Learned estimates of DFT results for known or invented materials (not first-principles results)

We ran ML-HSE06 hybrid DFT on the (1 1 0) face of GaS$_{3}$Sb (#36) (from the bulk band edges) and found that its ionization potential (IP) is 5.94 eV.
We ran ML-PBEsol + spin-orbit coupling on GaAl3 (I4/mmm) and found that its room-temperature resistivity is 4.35 μΩ cm.